Calculated results with some random noise added

{"formula": "diamond-cubic germanium", "case": "In_Ge–S_Ge pair", "xc": "approximate HSE06", "binding energy (positive = bound) for (In_Ge–S_Ge)^{•} from In_Ge′ + S_Ge^{••} [eV]": 1.28}
{"formula": "bixbyite diindium trioxide", "case": "Al_In–Hf_In pair", "xc": "approximate HSE06", "binding energy (positive = bound) for neutral pair from neutral constituents [eV]": -0.28}
{"formula": "α-aluminum(III) oxide", "case": "Mg_Al–H_i pair", "xc": "approximate HSE06", "binding energy (positive = bound) for neutral pair from neutral constituents [eV]": 6.33}
{"formula": "zinc-blende GaP", "sg": "F-43m", "case": "Cd on Ga's site next to a vacancy of P", "xc": "approximate HSE06", "remark": "v_P can rearrange into a lower defect", "binding energy (positive = bound) for (Cd_Ga–V_P)^{×} from Cd_Ga′ + V_P^{•} [eV]": 1.29}
{"formula": "rutile tin(IV) oxide", "sg": "P42/mnm", "case": "V_O–V_O pair", "xc": "approximate HSE06", "binding energy (positive = bound) for neutral pair from neutral constituents [eV]": 0.91}
{"formula": "indium gallium zinc oxide", "sg": "P2/m", "case": "Al_Ga–V_O pair, ordered alloy", "xc": "approximate HSE06", "binding energy (positive = bound) for neutral pair from neutral constituents [eV]": -0.19}
{"formula": "hafnium zirconate", "sg": "Pc", "case": "Al_Zr–Ga_Hf pair, ordered alloy", "xc": "approximate HSE06", "remark": "the host may rearrange around Al_Zr–Ga_Hf(+1); the host may rearrange around Al_Zr(+1); the host may rearrange around Ga_Hf(+1)", "binding energy (positive = bound) for Fermi level at the host's own trapped hole's level [eV]": 1.37}
{"formula": "4H-carborundum", "case": "C_Si–O_i pair", "xc": "approximate HSE06", "remark": "C_Si–O_i can rearrange into a lower defect", "binding energy (positive = bound) for neutral pair from neutral constituents [eV]": 1.29}
{"formula": "2H-aluminium nitride", "case": "O_N–Si_Al pair", "xc": "approximate HSE06", "binding energy (positive = bound) for (O_N–Si_Al)^{••} from O_N^{•} + Si_Al^{•} [eV]": -1.04}
{"formula": "zinc-blende CdTe", "sg": "F-43m", "case": "Ag on Cd's site next to As on Te's site", "xc": "approximate HSE06", "binding energy (positive = bound) for (Ag_Cd–As_Te)′ from Ag_Cd^{×} + As_Te′ [eV]": 0.3}
{"formula": "baddeleyite-type hafnium(IV) oxide", "case": "N_O–N_O pair", "xc": "approximate HSE06", "binding energy (positive = bound) for (N_O–N_O)^{•••} from N_O^{•} + N_O^{••} [eV]": 3.93}
{"formula": "h-boron nitride", "case": "B_N–O_N pair", "xc": "approximate HSE06", "binding energy (positive = bound) for (B_N–O_N)^{×} from B_N′ + O_N^{•} [eV]": 1.5}
{"formula": "beta-gallium sesquioxide", "sg": "C2/m", "case": "Fe_Ga–Zn_Ga pair", "xc": "approximate HSE06", "binding energy (positive = bound) for neutral pair from neutral constituents [eV]": 0.46}
{"formula": "diamond cubic elemental silicon", "case": "Au_Si–S_Si pair", "xc": "approximate HSE06", "binding energy (positive = bound) for Fermi level at the valence band maximum [eV]": 0.61}
{"formula": "monoclinic zirconium(IV) oxide", "sg": "P21/c", "case": "C_O–Hf_Zr pair", "xc": "approximate HSE06", "remark": "C_O–Hf_Zr(+6) may not be converged; C_O(+6) may not be converged", "binding energy (positive = bound) for (C_O–Hf_Zr)^{••••••} from C_O^{••••••} + Hf_Zr^{×} [eV]": 0.24}
{"formula": "α-quartz silicon(IV) oxide", "case": "Ge_Si–N_O pair", "xc": "approximate HSE06", "binding energy (positive = bound) for (Ge_Si–N_O)′ from Ge_Si^{×} + N_O′ [eV]": 0.65}
{"formula": "sinoite (disilicon dinitride oxide)", "case": "B_Si–P_Si pair", "xc": "approximate HSE06", "remark": "some electrons of B_Si–P_Si(-4) may be the host's own; B_Si–P_Si(-4) may not be converged; the host may rearrange around B_Si–P_Si(-4); some electrons of P_Si(-3) may be the host's own", "binding energy (positive = bound) for (B_Si–P_Si)′′′′ from B_Si′ + P_Si′′′ [eV]": -1.2}
{"formula": "wurtzite gallium mononitride", "sg": "P63mc", "case": "Be_Ga–Mn_Ga pair", "xc": "approximate HSE06", "binding energy (positive = bound) for Fermi level at the valence band maximum [eV]": 0.89}
{"formula": "wurtzite zinc monoxide", "sg": "P63mc", "case": "Al_Zn–Cl_O pair", "xc": "approximate HSE06", "binding energy (positive = bound) for Fermi level at the conduction band minimum [eV]": -0.55}
{"formula": "zinc-blende GaSb", "sg": "F-43m", "case": "Zn on Ga's site next to Zn on Ga's site", "xc": "approximate HSE06", "binding energy (positive = bound) for (Zn_Ga–Zn_Ga)′′ from Zn_Ga′ + Zn_Ga′ [eV]": -0.35}